Machine-learning estimates, not calculations

α-quartz SiO2, nearest-neighbour pair of As at a site normally held by O and As on the O sublattice by ML-predicted HSE06 -> binding energy (positive if they attract) (As_O(0) + As_O(0) → As_O–As_O(0)) 2.79 eV
polar orthorhombic HfO2, single N interstitial as a nearest neighbour of interstitial Cu by surrogate HSE06 -> energy lowering upon pairing, Cu_i(-1) + N_i(-1) → Cu_i–N_i(-2) 0.48 eV
wurtzite AlN, O on N's site next to Zr on Al's site by ML-estimated HSE06 -> binding energy with pair and constituents neutral 1.43 eV
α-GaN, interstitial Cr beside substitutional O on the N sublattice by ML-predicted HSE06 -> binding energy in the neutral charge state 0.37 eV
monoclinic Ga2O3, 1NN complex of interstitial Li with a vacancy on the O sublattice by ML-estimated HSE06 -> binding energy for E_F pinned at mid-gap -0.56 eV
h-BN (P63/mmc), C atom at an interstitial site next to a Fe_i interstitial by ML-predicted HSE06 -> binding energy with the Fermi level at the conduction band's bottom 2.1 eV
silicon, complex of N substituting for Si and Re in place of one Si atom by ML-predicted HSE06 -> binding energy for all-neutral constituents 2.25 eV
monoclinic ZrO2 (P21/c), single Mn interstitial immediately neighbouring a single Ga atom replacing Zr by ML-predicted HSE06 -> reaction energy gain for Ga_Zr(-1) + Mn_i(0) → Ga_Zr–Mn_i(-1) 0.6 eV
cubic diamond (C), Zn_C-V_C pair by surrogate HSE06 -> fixed-charge binding energy (q = -2) 6.96 eV
α-Al2O3, first-neighbour pair formed by the B-on-Al substitution and Sn substituting for Al by ML-predicted HSE06 -> pair binding energy at total charge +2 -0.03 eV
4H-SiC, Ga_C-Si_C pair by ML-predicted HSE06 -> charge-neutral pair binding energy 0.36 eV
Hf0.5Zr0.5O2 in hafnia's polar orthorhombic form, with Hf and Zr in alternate (001) planes, extra C atom between lattice sites adjacent to Ti occupying one Hf site by ML-predicted HSE06 -> binding energy (positive if they attract) (Ti_Hf(0) + C_i(+4) → Ti_Hf–C_i(+4)) 0.96 eV
wurtzite ZnO (P63mc), interstitial N beside Hf substituting for Zn by ML-predicted HSE06 -> binding energy, neutral complex from neutral partners 2.49 eV
rutile TiO2, extra Ni atom between lattice sites in the first coordination shell of one F atom in place of a host O atom by ML-HSE06 -> stabilization energy of the pair in F_O(+1) + Ni_i(+2) → F_O–Ni_i(+3) -0.08 eV